# Predictions of a model fitted to DFT for possibly hypothetical materials (not simulated directly)

[ML-r2SCAN+rVV10] Ti3Au2ZnAl6 [#123]: predicted band gap = 0.00 eV
[ML-r2SCAN+U, with HSE06's ε∞] K2YAlTl2Fe2O8 [#82]: static dielectric constant = 17.9
[ML-DFT-PBEsol] VAl3C3 [#194], (20-21) slab: work function = 4.17 eV
[ML-r2SCAN+rVV10] Cr3Ge2Te4 [Cm], (201) surface: surface energy = 0.60 J/m2
[ML-r2SCAN+rVV10] LaH2(110) [Fm-3m] on a Bi2SiO5(100) [Cmc21] substrate (remark: this method failed a lab check): work of separation = 2.30 J/m²
[ML-hybrid DFT (HSE06)] HfGeO4 [#126]: predicted band gap = 5.69 eV
[ML-r2SCAN with HSE06's shift] a-B25.1Al15.5Si5O20.6N33.7 (remark: a learned potential made the glass; this method failed a lab check): predicted Tauc gap = 4.65 eV
[ML-DFT (r2SCAN)] Nb3Mo2B12 [#166], (01-18) slab: work function = 4.49 eV